| Formula | Theory | Remark | Electron injection barrier [eV] |
|---|---|---|---|
| Er5Si3/Si(001) contact, with segregated Sb | ML-r2SCAN with HSE06 band edges | this method failed a lab check; 4f levels left out | 0.24 |
| RuB2/6H-SiC(0001) contact | ML-r2SCAN with HSE06 band edges | this method failed a lab check | 1.32 |
| PtSn on GaN(0001) | ML-r2SCAN with HSE06 band edges | this method failed a lab check | 1.12 |
| Mo/O-terminated diamond(111) contact | ML-r2SCAN with HSE06 band edges | this method failed a lab check | 3.30 |
| ScGa on ZnO(0001) | ML-r2SCAN with HSE06 band edges | this method failed a lab check | -0.64 |
| MgRh/ZnSe(001) contact | ML-r2SCAN with HSE06 band edges | this method failed a lab check | 0.93 |
| RhSi/AlGaN2(000-1) contact | ML-r2SCAN with HSE06 band edges | this method failed a lab check | 1.53 |
| Mg2Er/β-Ga2O3(100) contact | ML-r2SCAN with HSE06 band edges | this method failed a lab check; 4f levels left out | 0.00 |
| PtGa2 on 6H-SiC(000-1) | ML-r2SCAN with HSE06 band edges | this method failed a lab check | 1.22 |
| Mg2Cu/4H-SiC(000-1) contact | ML-r2SCAN with HSE06 band edges | this method failed a lab check | 1.77 |
| ZrNi2Ga/GaN(10-10) contact | ML-r2SCAN with HSE06 band edges | this method failed a lab check | 0.87 |
| Zr5Ge3/AlGaN2(0001) contact | ML-r2SCAN with HSE06 band edges | this method failed a lab check | 0.90 |
| ScGa/InAs(001) contact | ML-r2SCAN with HSE06 band edges | this method failed a lab check | -0.57 |
| VPt/CdTe(001) contact | ML-r2SCAN with HSE06 band edges | this method failed a lab check | 0.58 |
| TiRh3/β-Ga2O3(001) contact | ML-r2SCAN with HSE06 band edges | this method failed a lab check | 0.28 |
| PtBi2 on diamond(001) | ML-r2SCAN with HSE06 band edges | this method failed a lab check | 4.31 |
| Ta2Ni on InGaP2(001) | ML-r2SCAN with HSE06 band edges | this method failed a lab check | 0.83 |
| Zn/ZnO(000-1) contact | ML-r2SCAN with HSE06 band edges | this method failed a lab check | -0.07 |
| Sr5Ge3/Cd2SeTe(001) contact | ML-r2SCAN with HSE06 band edges | this method failed a lab check | -0.32 |
| BePd/AlGaN2(000-1) contact | ML-r2SCAN with HSE06 band edges | this method failed a lab check | 2.10 |
| V3Pd/ZnO(000-1) contact | ML-r2SCAN with HSE06 band edges | this method failed a lab check | 0.19 |
| ZrNi3/Ge(110) contact | ML-r2SCAN with HSE06 band edges | this method failed a lab check | 0.46 |
| TaS2/GaP(001) contact | ML-r2SCAN with HSE06 band edges | this method failed a lab check | 1.15 |
| La2Sb/N-terminated diamond(001) contact | ML-r2SCAN with HSE06 band edges | this method failed a lab check | 3.45 |
| HfZn2 on H-terminated diamond(111) | ML-r2SCAN with HSE06 band edges | this method failed a lab check | 4.82 |
| Hf3Si2 on AlGaAs2(001) | ML-r2SCAN with HSE06 band edges | this method failed a lab check | 0.85 |
| Li/AlN(000-1) contact | ML-r2SCAN with HSE06 band edges | this method failed a lab check | 2.39 |
| TaV2/Ge(001) contact | ML-r2SCAN with HSE06 band edges | this method failed a lab check | 0.55 |
| BaGe/GaN(10-10) contact | ML-r2SCAN with HSE06 band edges | this method failed a lab check | 0.93 |
| PdCu/InAs(001) contact | ML-r2SCAN with HSE06 band edges | this method failed a lab check | -0.33 |
| FeB4/AlN(000-1) contact | ML-r2SCAN with HSE06 band edges | this method failed a lab check | 1.56 |
| C49-TiSi2/H-terminated diamond(001) contact | ML-r2SCAN with HSE06 band edges | this method failed a lab check | 4.84 |